According to ML-DFT (r2SCAN), monoclinic CuMgScSe3 (space group P21/m) has a universal anisotropy factor A_U of 1.6.